Estimates for ideal, clean interfaces

According to estimated r2SCAN+rVV10, PaIr3 (100) with a Pt (111) overlayer has a work of separation of 4.8 J/m².

According to estimated r2SCAN+rVV10, CoPt (001) with a LaZn5 (0001) overlayer has a work of separation of 4.1 J/m².

According to estimated r2SCAN+rVV10, Pt2Si3 (0001) with a V3Sb (111) overlayer has a work of separation of 4.1 J/m².

At the estimated r2SCAN+rVV10 level, LaYO3 (100) with a Cu3TaTe4 (110) overlayer shows a work of separation of 0.9 J/m².

According to estimated r2SCAN+rVV10, LiB3O5 (100) with a BeSe (110) overlayer has a work of separation of 1 J/m².

At the estimated r2SCAN+rVV10 level, Fm-3m Rh(110) on P42/mnm TiO2(101) (remark: this method failed a lab check: work of separation) shows a work of separation of 1.9 J/m².

According to estimated r2SCAN+rVV10, BaNiF6 (10-10) with a Nb5Se4 (110) overlayer (remark: this method failed a lab check: work of separation) has a work of separation of 1.6 J/m².

According to estimated r2SCAN+rVV10, CdTe (111)B with a hexagonal MoS2 (0001) overlayer has a work of separation of 0.2 J/m².